Machine-learning estimates

La2Rh3IrSn4 in P-4m2, #115 by ML-r2SCAN -> estimated band gap in the presence of spin-orbit coupling 0.0 eV